Estimates for ideal, clean interfaces

Task: estimate the surrogate r2SCAN+rVV10 result for AgBr(100) with a Cu2ZnGeSe4(001) overlayer.
Answer: work of interfacial separation 0.59 J/m2

Task: estimate the surrogate r2SCAN+rVV10 result for CdGeAs2(100) with a Fe3O4(100) overlayer (remark: this method failed a lab check: work of separation).
Answer: work of interfacial separation 0.81 J/m2

Q: What does surrogate r2SCAN+rVV10 give for Na2O(110) with a ZnO(11-20) overlayer?
A: The work of interfacial separation is 1.1 J/m2.

Task: estimate the surrogate r2SCAN+rVV10 result for rhombohedral BaTiO3(11-20) with a BaMg2As2(0001) overlayer.
Answer: work of interfacial separation 0.97 J/m2

Q: What does surrogate r2SCAN+rVV10 give for NaBr(100) with a NiS(10-11) overlayer (remark: this method failed a lab check: work of separation)?
A: The work of interfacial separation is 0.25 J/m2.

Task: estimate the surrogate r2SCAN+rVV10 result for NbGa3(112) with a PrMg(100) overlayer.
Answer: work of interfacial separation 2.41 J/m2

Task: estimate the surrogate r2SCAN+rVV10 result for LaSeF(0001) with an InAs(111)A overlayer.
Answer: work of interfacial separation 0.89 J/m2

Task: estimate the surrogate r2SCAN+rVV10 result for P6/mmm CoSn(10-10) on Pnnm RuP2(010) (remark: this method failed a lab check: work of separation).
Answer: work of interfacial separation 3.16 J/m2